Surrogate-model predictions

{"formula": "polar orthorhombic HfO2", "case": "complex of La on the Hf site and a V_Hf vacancy", "xc": "estimated HSE06", "remark": "shallow levels aren't counted", "-3/-5 level relative to the VBM [eV]": 2.27}
{"formula": "θ-Al2O3", "case": "one H atom in an interstitial position immediately neighbouring the Cu_Al substitutional defect", "xc": "ML-estimated HSE06", "pair binding energy at total charge -3 [eV]": -0.69}
{"formula": "monoclinic ZrO2", "sg": "P21/c", "case": "complex of substitutional barium on the zirconium sublattice and a chlorine interstitial", "xc": "ML-predicted HSE06", "remark": "shallow levels aren't counted", "location of ε(+3/+2) above the valence band edge [eV]": 0.22}
{"formula": "silicon", "case": "Mn at an interstitial site and Pt at a site normally held by Si on neighbouring sites", "xc": "estimated HSE06", "pair binding energy at total charge +2 [eV]": 0.9}
{"formula": "4H-SiC", "case": "Al on Si's site next to N on C's site", "xc": "surrogate HSE06", "neutral complex dissociation energy [eV]": 3.94}
{"formula": "wurtzite GaN", "sg": "P63mc", "case": "C_N substitution paired with a Re_Ga substitution", "xc": "estimated HSE06", "neutral complex dissociation energy [eV]": 2.78}
{"formula": "wurtzite AlN", "sg": "P63mc", "case": "Fe on the Al site beside Ba on the Al site", "xc": "estimated HSE06", "binding energy of the neutral pair [eV]": 0.54}
{"formula": "β-Ga2O3", "sg": "C2/m", "case": "Be at an interstitial site and the Sr-on-Ga substitution on neighbouring sites", "xc": "surrogate HSE06", "binding energy (positive if they attract) (Sr_Ga(0) + Be_i(+2) → Sr_Ga–Be_i(+2)) [eV]": 0.5}
{"formula": "α-quartz SiO2", "case": "P on Si's site next to Y on Si's site", "xc": "ML-predicted HSE06", "remark": "shallow levels aren't counted", "location of ε(+1/0) above the valence band edge [eV]": 1.15}